These calculated values have been blurred a little, so none is exact.

In the case of Ca on In's site in bixbyite In2O3 (Ia-3), the E_CBM - E(0/-1) from approximate HSE06 is 2.1 eV.
[approximate PBE0] The E_CBM - E(-1/-2) for the (Y_{Hf}–F_{O}) defect complex in baddeleyite-type hafnium(IV) oxide (remark: at or just beyond a band edge in HSE06) is 0.12 eV.
The approximate HSE06 prediction for the donor ionization energy (+1/0) of the (V_{Sn}–Nb_{Sn}) defect complex in rutile tin(IV) oxide (remark: Nb_Sn–v_Sn(+1) can rearrange into a lower defect; the host may rearrange around Nb_Sn–v_Sn(+1); the host may rearrange around Nb_Sn–v_Sn(0); Nb_Sn–v_Sn can rearrange into a lower defect) is about 1.76 eV.
In this work, the E_CBM - E(+2/0) for O on N's site next to Si on Al's site in wurtzite AlN (P63mc) at the approximate HSE06 level is about 2.0 eV.
Question: For Al on Ti's site in anatase TiO2 (I41/amd), what is the E_CBM - E(0/-1) in approximate HSE06? Answer: about 2.7 eV.
Going by approximate HSE06, the E_CBM - E(+2/+1) for the (V_{Ca}–La_{Ca}) defect complex in fluorite calcium difluoride (remark: the host may rearrange around La_Ca–v_Ca(+2); a lower state of La_Ca–v_Ca(+2) may be missing; the host may rearrange around La_Ca–v_Ca(+1)) should be 8.58 eV.
For B on Al's site next to Si on Al's site in wurtzite AlN (P63mc), the donor ionization energy (+1/0) expected from approximate HSE06 is about 0.2 eV.
Density functional theory with approximate HSE06 puts the E_CBM - E(+3/+2) for Hf on Al's site next to a vacancy of O in α-Al2O3 (R-3c) at 5.19 eV.
The entry for the (Si_{Hf}–F_{O}) defect complex in hafnium(IV) silicate (HfSiO4) (I41/amd, No. 141) (remark: F_O–Si_Hf(-5) can rearrange into a lower defect; some electrons of F_O–Si_Hf(-5) may be the host's own; F_O–Si_Hf(-5) may not be converged) records the approximate HSE06 E_CBM - E(-1/-5) as 1.0 eV.
This section concerns the (V_{N}–Mg_{B}) defect complex in hexagonal boron nitride, whose E_CBM - E(0/-1) in approximate HSE06 is about 1.32 eV.
We consider the (S_{O}–In_{Hf}) defect complex in monoclinic hafnium(IV) oxide (P21/c, No. 14) (remark: a level of In_Hf–S_O may be missing), for which the approximate HSE06 E_CBM - E(+3/+1) is 3.92 eV.
Entry for the (H_{i}–N_{O}) defect complex in alpha-aluminum(III) oxide (R-3c, No. 167): approximate HSE06 E_CBM - E(0/-2) = 1.5 eV.
We consider the (F_{O}–Ca_{Ga}) defect complex in monoclinic gallium sesquioxide, for which the approximate HSE06 donor ionization energy (+1/0) is 3.52 eV.
In the approximate HSE06 description of the (Zn_{Ga}–Si_{Ga}) defect complex in β-gallium sesquioxide (C2/m, No. 12), the donor ionization energy (+1/0) is 3.49 eV.
With exchange and correlation described by approximate HSE06, the donor ionization energy (+1/0) for the (Cu_{i}–Al_{Si}) defect complex in quartz (silicon(IV) oxide) (P3221, No. 154) is 5.39 eV.
In the approximate HSE06 description of the (Y_{Hf}–Ta_{Hf}) defect complex in hafnium zirconate (HfZrO4) (Pc, No. 7, ordered alloy), the E_CBM - E(0/-1) is 1.01 eV.
The approximate HSE06 functional places the E_CBM - E(0/-2) for interstitial O next to interstitial O in monoclinic ZrO2 (P21/c) (remark: O_i–O_i(0) is lower with its parts further apart) at about 2.88 eV.
For the (V_{O}–Al_{Hf}) defect complex in m-hafnium(IV) oxide, the approximate HSE06 donor ionization energy (+1/0) is 1.17 eV.
